Properties predicted by machine learning for real and hypothetical materials

TlIn(BO3)2 (R-3)
functional: ML-r²SCAN shifted to the HSE06 gap
direct-transition absorption coefficient α(589 nm): 0 per μm

RbTaI<sub>3</sub>Cl<sub>3</sub> (P-1)
functional: ML-r²SCAN shifted to the HSE06 gap with spin–orbit coupling
direct-transition absorption coefficient α(589 nm): 7 per μm

LiGa(SeO<sub>3</sub>)<sub>2</sub> (I-42d)
functional: ML-r²SCAN shifted to the HSE06 gap
direct-transition absorption coefficient α(589 nm): 0 per μm

Ba<sub>7</sub>Sr<sub>4</sub>Te<sub>7</sub>O<sub>4</sub> (P-6m2)
functional: ML-r²SCAN+rVV10 shifted to the HSE06 gap
direct-transition absorption coefficient α(589 nm): 0 per μm

barium zinc fluoride (P4/nmm)
functional: ML-r²SCAN+rVV10 shifted to the HSE06 gap
direct-transition absorption coefficient α(589 nm): 0 per μm

Cs3K6Nb2VTe6S6 (Fmm2)
functional: ML-r²SCAN+rVV10 shifted to the HSE06 gap
direct-transition absorption coefficient α(589 nm): 8 per μm

ordered Ba<sub>0.5</sub>Ca<sub>0.5</sub>F<sub>2</sub> (Cmcm)
functional: ML-r²SCAN shifted to the HSE06 gap
direct-transition absorption coefficient α(589 nm): 0 per μm

rubidium protactinium iodide (RbPaI<sub>5</sub>) (C2/c)
functional: ML-r²SCAN+rVV10 shifted to the HSE06 gap
direct-transition absorption coefficient α(589 nm): 0 per μm

Ba<sub>2</sub>Sr<sub>3</sub>CaMg<sub>2</sub>Si<sub>4</sub>O<sub>16</sub> (P3m1)
functional: ML-r²SCAN shifted to the HSE06 gap
direct-transition absorption coefficient α(589 nm): 0 per μm

boron sulfide (Imm2)
functional: ML-r²SCAN shifted to the HSE06 gap
direct-transition absorption coefficient α(589 nm): 0 per μm

Sr<sub>3</sub>ZrGa<sub>5</sub>AuO<sub>13</sub> (C2/c)
functional: ML-r²SCAN+rVV10 shifted to the HSE06 gap
direct-transition absorption coefficient α(589 nm): 0 per μm

lithium silver aluminum sulfide (LiAgAl<sub>2</sub>S<sub>4</sub>) (I-4)
functional: ML-r²SCAN+rVV10 shifted to the HSE06 gap
direct-transition absorption coefficient α(589 nm): 0 per μm

yttrium indium aluminum oxide (Y<sub>8</sub>InAl<sub>7</sub>O<sub>24</sub>) (P-1)
functional: ML-r²SCAN shifted to the HSE06 gap
direct-transition absorption coefficient α(589 nm): 0 per μm

tantalum dioxychloride (Imm2)
functional: ML-r²SCAN+rVV10 shifted to the HSE06 gap
direct-transition absorption coefficient α(589 nm): 0 per μm

rubidium plutonium fluoride (RbPuF<sub>4</sub>) (Pnma)
functional: ML-r²SCAN+U+rVV10 shifted to the HSE06 gap
direct-transition absorption coefficient α(589 nm): 0 per μm

lanthanum iron aluminum selenide (La<sub>2</sub>FeAlSe<sub>5</sub>) (Cmc2<sub>1</sub>)
functional: ML-r²SCAN shifted to the HSE06 gap
direct-transition absorption coefficient α(589 nm): 4 per μm

Mn<sub>26</sub>H<sub>30</sub>N<sub>8</sub>O<sub>6</sub>S<sub>2</sub> (P-1)
functional: ML-r²SCAN+rVV10 shifted to the HSE06 gap
direct-transition absorption coefficient α(589 nm): 1 per μm

silver actinium tin sulfide (Ag<sub>3</sub>Ac<sub>3</sub>SnS<sub>8</sub>) (R-3m)
functional: ML-r²SCAN shifted to the HSE06 gap
direct-transition absorption coefficient α(589 nm): 3 per μm

H7C8N (P-3)
functional: ML-r²SCAN+rVV10 shifted to the HSE06 gap
direct-transition absorption coefficient α(589 nm): 0 per μm

Cd2NbWN5 (Cmc21)
functional: ML-r²SCAN shifted to the HSE06 gap
direct-transition absorption coefficient α(589 nm): 0 per μm

Na3ReTeO8 (R3m)
functional: ML-r²SCAN shifted to the HSE06 gap
direct-transition absorption coefficient α(589 nm): 0 per μm

KLaP2Se6 (P21)
functional: ML-r²SCAN shifted to the HSE06 gap with spin–orbit coupling
direct-transition absorption coefficient α(589 nm): 0 per μm

Li<sub>2</sub>BiAsSe<sub>4</sub> (P2/m)
functional: ML-r²SCAN shifted to the HSE06 gap
direct-transition absorption coefficient α(589 nm): 10 per μm

indium lithium protactinium telluride (In<sub>2</sub>Li<sub>2</sub>PaTe<sub>4</sub>) (C2/m)
functional: ML-r²SCAN+rVV10 shifted to the HSE06 gap
direct-transition absorption coefficient α(589 nm): 2 per μm

LiBe<sub>2</sub>AgSn<sub>2</sub>F<sub>14</sub> (Amm2)
functional: ML-r²SCAN+rVV10 shifted to the HSE06 gap
direct-transition absorption coefficient α(589 nm): 0 per μm

BaHfSeS<sub>2</sub> (P6<sub>3</sub>/m)
functional: ML-r²SCAN shifted to the HSE06 gap
direct-transition absorption coefficient α(589 nm): 3 per μm

LaCuSnTeS<sub>2</sub> (Cmcm)
functional: ML-r²SCAN shifted to the HSE06 gap
direct-transition absorption coefficient α(589 nm): 2 per μm

Ta(PH<sub>3</sub>)<sub>3</sub>F<sub>5</sub> (P2<sub>1</sub>/c)
functional: ML-r²SCAN+rVV10 shifted to the HSE06 gap
direct-transition absorption coefficient α(589 nm): 0 per μm

sodium thallium indium fluoride (NaTl<sub>2</sub>In<sub>3</sub>F<sub>12</sub>) (R-3m)
functional: ML-r²SCAN shifted to the HSE06 gap
direct-transition absorption coefficient α(589 nm): 0 per μm

Zn<sub>3</sub>TeSe<sub>2</sub>O<sub>4</sub> (P1)
functional: ML-r²SCAN+rVV10 shifted to the HSE06 gap
direct-transition absorption coefficient α(589 nm): 0 per μm

rubidium potassium thallium fluoride (Rb<sub>2</sub>KTl<sub>3</sub>F<sub>6</sub>) (C2/m)
functional: ML-r²SCAN shifted to the HSE06 gap
direct-transition absorption coefficient α(589 nm): 0 per μm

silver indium aluminum telluride (AgIn<sub>4</sub>AlTe<sub>8</sub>) (P-42m)
functional: ML-r²SCAN+rVV10 shifted to the HSE06 gap
direct-transition absorption coefficient α(589 nm): 8 per μm